Machine-learning estimates, not calculations

ML-r²SCAN+rVV10 gives PrB₆(111) on BaNb₇O₉(001) a work of separation of 1.04 J m-2. ML-r²SCAN+rVV10 predicts that PdCu₃(110) on Ni(111) has a work of separation of 3.29 J m-2. ML-r²SCAN+rVV10 predicts that Ti(0001) on tetragonal BaTiO₃(110) (remark: this method failed a lab check: work of separation) has a work of separation of 2.8 J m-2. ML-r²SCAN+rVV10 gives Ir₃Si(101) on 4H SiC(101̄0) (remark: this method failed a lab check: work of separation) a work of separation of 3.76 J m-2.